Machine-learning estimates for materials that may not exist

crystal & symmetry & system & theory & E_surf [J/m²] \\
\hline
barium holmium tin oxide Ba2Ho2SnO8 & P1 & (1 -1 0) facet & ML-DFT-r2SCAN & 0.97 \\
O6Si2SrZn(11-20) surface & R3m & - & ML-r²SCAN+rVV10 & 1.13 \\
RhZnGa2 intermetallic & Cmme & (0 0 1) facet & ML-r²SCAN+rVV10 & 1.50 \\
Li3Zn4NbS8 & P21/c & (011) surface & ML-DFT-r2SCAN & 0.38 \\
nickel aluminum germanide NiAlGe & Pnma & (1 0 1) facet & ML-DFT-r2SCAN & 1.21 \\
lithium silver telluride Li2Ag4Te3 & P3m1 & (0001) facet & ML-DFT-r2SCAN & 0.22 \\
Ni5W2 intermetallic & R-3m & (21-37) facet & ML-DFT-r2SCAN & 2.77 \\
AgCa4GePdSi(0 0 1) surface & P-42m & - & ML-DFT-r2SCAN & 0.70 \\
Mg2In7 intermetallic & C2/m & (2 0 -1) facet & ML-DFT-r2SCAN & 0.42 \\
CsP2S6Tl(1 1 2) surface & Pmmn & - & ML-DFT-r2SCAN & 0.13 \\
zirconium tungsten molybdenum boride Zr5W2Mo2B2 & Cmmm & (1 5 1) facet & ML-DFT-r2SCAN & 2.37 \\
Sr3Rh2Cu7 intermetallic & Cmmm & (1 0 1) facet & ML-DFT-r2SCAN & 1.01 \\
Cu3La4S9Sc2Se3(3-1-21) surface & R3 & - & ML-DFT-r2SCAN & 0.58 \\
AsSeSm(1 0 0) surface & Pnma & - & ML-DFT-r2SCAN & 0.65 \\
In3Eu intermetallic & P6_3/mmc & (30-31) facet & ML-DFT-r2SCAN & 0.68 \\
titanium tungsten oxide TiW2O8 & C2/c & (0 0 1) facet & ML-DFT-r2SCAN & 0.46 \\
dipotassium tetrabromozincate(0 1 1) surface & P2_1/m & - & ML-DFT-r2SCAN & 0.12 \\
O3Se3(01-12) surface & R-3 & - & ML-r²SCAN+rVV10 & 0.21 \\
FeLaO6Te(0001) surface & P-31c & - & ML-r²SCAN+U & 1.21 \\
copper platinum sulfide CuPt2S4 & P2/m & (1 0 0) facet & ML-DFT-r2SCAN & 0.70 \\
Ti3HfTe & P21/m & (001) surface & ML-DFT-r2SCAN & 1.16 \\
titanium molybdenum carbide Ti2MoC3 & P6_3/mmc & (10-12) facet & ML-DFT-r2SCAN & 2.85 \\
HgPb5 intermetallic & Cmmm & (0 4 1) facet & ML-DFT-r2SCAN & 0.30 \\
elemental lead(1 0 1) surface & I4_1/amd & - & ML-DFT-r2SCAN & 0.35 \\